Surrogate-model predictions

ZrSi2 (001) deposited on Pt (110) / estimated r²SCAN+rVV10 / work per unit area to separate the interface into two free surfaces: 4.76 J m⁻²
P-3m1 BaMg2P2(0001) on P63/mmc Zr2N2S(0001) / estimated r²SCAN+rVV10 / work per unit area to separate the interface into two free surfaces: 0.86 J m⁻²
Ni2In3 (0001) deposited on Au (111) / estimated r²SCAN+rVV10 / work per unit area to separate the interface into two free surfaces: 2.21 J m⁻²
SrMg (110) deposited on trigonal SiO2 (01-11) / estimated r²SCAN+rVV10 (remark: this method failed a lab check: work of separation) / work per unit area to separate the interface into two free surfaces: 2.49 J m⁻²
P63/mmc TiSe(10-10) on Im-3m W(100) / estimated r²SCAN+rVV10 / work per unit area to separate the interface into two free surfaces: 3.5 J m⁻²
LaH2 (111) deposited on TlInTe2 (110) / estimated r²SCAN+rVV10 (remark: this method failed a lab check: work of separation) / work per unit area to separate the interface into two free surfaces: 1.55 J m⁻²
Zr3Si (110) deposited on La2Si2O7 (011) / estimated r²SCAN+rVV10 (remark: this method failed a lab check: work of separation) / work per unit area to separate the interface into two free surfaces: 1.69 J m⁻²
RuAl (110) bonded to FeB-type ZrSi (210) / estimated r²SCAN+rVV10 (remark: this method has passed no lab check, and failed one on pairs that react) / reversible work per unit area to separate the interface into two free surfaces: 3.67 J m⁻²
NiAl(110) on PtSi(111) (MnP structure) / estimated r²SCAN+rVV10 (remark: this method has passed no lab check, and failed one on pairs that react) / reversible work per unit area to separate the interface into two free surfaces: 2.84 J m⁻²
Ti2AlN (0001) deposited on TlBiTe2 (0001) / estimated r²SCAN+rVV10 (remark: this method failed a lab check: work of separation) / work per unit area to separate the interface into two free surfaces: 1.38 J m⁻²
HoTl (100) deposited on CoSn2 (110) / estimated r²SCAN+rVV10 / work per unit area to separate the interface into two free surfaces: 2.82 J m⁻²
Cu3Au (110) deposited on Ti3AlN (111) / estimated r²SCAN+rVV10 / work per unit area to separate the interface into two free surfaces: 3.55 J m⁻²
Al2Ge2O7 (100) deposited on AgScSe2 (10-12) / estimated r²SCAN+rVV10 / work per unit area to separate the interface into two free surfaces: 0.69 J m⁻²
Pt (111) deposited on FePt (100) / estimated r²SCAN+rVV10 / work per unit area to separate the interface into two free surfaces: 4.54 J m⁻²
TiB2 (10-12) deposited on PtSn (10-11) / estimated r²SCAN+rVV10 / work per unit area to separate the interface into two free surfaces: 3.25 J m⁻²
YNi2 (100) deposited on WSi2 (001) / estimated r²SCAN+rVV10 / work per unit area to separate the interface into two free surfaces: 3.93 J m⁻²
YB2 (10-11) deposited on K2S (111) / estimated r²SCAN+rVV10 (remark: this method failed a lab check: work of separation) / work per unit area to separate the interface into two free surfaces: 0.48 J m⁻²
Ti6O (0001) deposited on Hf3Te2 (001) / estimated r²SCAN+rVV10 / work per unit area to separate the interface into two free surfaces: 2.16 J m⁻²
CoPt (100) deposited on PdGe (111) / estimated r²SCAN+rVV10 / work per unit area to separate the interface into two free surfaces: 3.47 J m⁻²
In(101) on CaZrO3(001) (orthorhombic perovskite structure) / estimated r²SCAN+rVV10 (remark: this method failed a lab check: a work of adhesion's change between two substrates) / reversible work per unit area to separate the interface into two free surfaces: 0.67 J m⁻²
Pm-3n Nb3Au(110) on P63/mmc VP(10-10) / estimated r²SCAN+rVV10 / work per unit area to separate the interface into two free surfaces: 3.75 J m⁻²
CaF2 (111) deposited on BaPdS2 (110) / estimated r²SCAN+rVV10 / work per unit area to separate the interface into two free surfaces: 0.37 J m⁻²
Rh (111) deposited on La10Si8O3 (10-10) / estimated r²SCAN+rVV10 / work per unit area to separate the interface into two free surfaces: 3.8 J m⁻²
Ge4As2Te7 (0001) deposited on Ba3P2O8 (0001) / estimated r²SCAN+rVV10 / work per unit area to separate the interface into two free surfaces: 0.27 J m⁻²
Nb3B2 (100) deposited on Li2PdO2 (011) / estimated r²SCAN+rVV10 (remark: this method failed a lab check: work of separation) / work per unit area to separate the interface into two free surfaces: 2.2 J m⁻²
HoHg (110) deposited on HfMo2 (100) / estimated r²SCAN+rVV10 / work per unit area to separate the interface into two free surfaces: 3.2 J m⁻²
Mo5Ge3 (101) deposited on BiGaO3 (001) / estimated r²SCAN+rVV10 (remark: this method failed a lab check: work of separation) / work per unit area to separate the interface into two free surfaces: 1.75 J m⁻²
TiSi2 (010) [Cmcm] deposited on Bi (01-12) / estimated r²SCAN+rVV10 / work per unit area to separate the interface into two free surfaces: 1.71 J m⁻²
PdSi (011) deposited on ScGe (111) / estimated r²SCAN+rVV10 / work per unit area to separate the interface into two free surfaces: 2 J m⁻²
CuBS2 (110) deposited on Rb2CaH4 (001) / estimated r²SCAN+rVV10 / work per unit area to separate the interface into two free surfaces: 0.37 J m⁻²
R-3 CaSnO3(01-12) on Fm-3m CsF(110) / estimated r²SCAN+rVV10 / work per unit area to separate the interface into two free surfaces: 0.8 J m⁻²
FeNi3 (100) deposited on HfC (100) / estimated r²SCAN+rVV10 / work per unit area to separate the interface into two free surfaces: 3.04 J m⁻²